| Formula | Method | Work of separation without relaxation [J/m^2] |
|---|---|---|
| In(101)/α-In<sub>2</sub>Se<sub>3</sub> monolayer (tetrahedral In down) | ML-r²SCAN+rVV10 | 0.32 |
| Rh(100)/SnO monolayer | ML-r²SCAN+rVV10 | 2.68 |
| monolayer BiOI on Ti2CCl2 | ML-r²SCAN+rVV10 | 0.23 |
| NiSi<sub>2</sub>(111)/BiOI monolayer | ML-r²SCAN+rVV10 | 0.28 |
| NbN(100)/GeSe monolayer | ML-r²SCAN+rVV10 | 1.57 |
| monolayer PtS2 on VN(100) | ML-r²SCAN+rVV10 | 0.95 |
| ZrSiTe/BiOBr monolayer | ML-r²SCAN+rVV10 | 0.21 |
| HfTe<sub>2</sub>/PtS<sub>2</sub> monolayer | ML-r²SCAN+rVV10 | 0.24 |
| Co(0001)/ZrSe<sub>3</sub> monolayer | ML-r²SCAN+rVV10 | 1.86 |
| Ru(10-11)/ZrNCl monolayer | ML-r²SCAN+rVV10 | 0.52 |
| Ca<sub>2</sub>N/antimonene monolayer | ML-r²SCAN+rVV10 | 1.77 |
| monolayer PtS2 on NiSi2(110) | ML-r²SCAN+rVV10 | 0.51 |
| monolayer Sb2Te3 on CoSi2(110) | ML-r²SCAN+rVV10 | 1.19 |
| CuZn(110)/GeSe monolayer | ML-r²SCAN+rVV10 | 1.12 |
| Td-MoTe<sub>2</sub>/PtSe<sub>2</sub> monolayer | ML-r²SCAN+rVV10 | 0.28 |
| Ni(111)/WSSe monolayer (S side down) | ML-r²SCAN+rVV10 | 1.26 |
| Bi(0001)/PtS<sub>2</sub> monolayer | ML-r²SCAN+rVV10 | 0.33 |
| Pt(100)/GeSe monolayer | ML-r²SCAN+rVV10 | 3.01 |
| Cr(100)/HfSe<sub>2</sub> monolayer | ML-r²SCAN+rVV10 | 2.44 |
| NiAl(110)/SnSe<sub>2</sub> monolayer | ML-r²SCAN+rVV10 | 4.49 |
| TiN(110)/ZrSe<sub>3</sub> monolayer | ML-r²SCAN+rVV10 | 2.28 |
| Ru(10-11)/WSe<sub>2</sub> monolayer | ML-r²SCAN+rVV10 | 1.33 |
| monolayer BiOI on Nb2CS2 | ML-r²SCAN+rVV10 | 0.26 |